1. SrAlSbO (P6$_3$mc, No. 186): ML-r2SCAN meta-GGA (remark: without LO-TO splitting) highest optical phonon frequency at Γ 753 1/cm
2. ordered Ga$_3$Si$_{3.25}$Ge$_{0.75}$ (P3m1, No. 156): ML-r2SCANh (remark: without LO-TO splitting) highest optical phonon frequency at Γ 458 1/cm
3. Ba$_2$Nd$_4$FePtO$_{10}$ (P$\bar{1}$, No. 2): ML-r2SCAN meta-GGA (remark: without LO-TO splitting) highest optical phonon frequency at Γ 662 1/cm
4. VSF3 (Pc): ML-r2SCAN+rVV10 (remark: without LO-TO splitting) highest optical phonon frequency at Γ 720 1/cm
5. LaSIrO$_6$ (P$\bar{3}$1c, No. 163): ML-r2SCAN+U (remark: without LO-TO splitting) highest optical phonon frequency at Γ 866 1/cm
6. Os7Ge (Fm-3m): ML-r2SCAN meta-GGA (remark: without LO-TO splitting) highest optical phonon frequency at Γ 217 1/cm
7. InGa$_2$WO$_6$ (P$\bar{1}$, No. 2): ML-r2SCAN+U (remark: without LO-TO splitting) highest optical phonon frequency at Γ 750 1/cm
8. HfTaMoO$_6$ (Ama2, No. 40): ML-r2SCAN+U (remark: without LO-TO splitting) highest optical phonon frequency at Γ 820 1/cm
9. Sr$_2$Sc$_2$Cu$_3$O$_9$ (P$\bar{1}$, No. 2): ML-PBEsol+U (remark: without LO-TO splitting) highest optical phonon frequency at Γ 656 1/cm
10. SrCo3Si2C2S12 (Cc): ML-r2SCAN+U (remark: without LO-TO splitting) highest optical phonon frequency at Γ 1115 1/cm
11. La$_2$Sc$_4$O$_9$ (P1, No. 1): ML-r2SCANh (remark: without LO-TO splitting) highest optical phonon frequency at Γ 696 1/cm
12. Ca$_3$Co$_2$Te$_2$O$_{12}$ (P1, No. 1): ML-r2SCAN+U (remark: without LO-TO splitting) highest optical phonon frequency at Γ 752 1/cm